Predictions of a model fitted to DFT for possibly hypothetical materials (not simulated directly)

We ran ML-r2SCAN+rVV10 shifted to the HSE06 gap on monoclinic Ag3 Br8 Cl4 O6 Tc3 (P2₁, #4) and found that its Abbe number is 5.43.

We ran ML-r2SCAN+rVV10 shifted to the HSE06 gap on monoclinic C₁₀H₁₁CdO₃ (P2₁/m, #11) and found that its Abbe number is 26.4.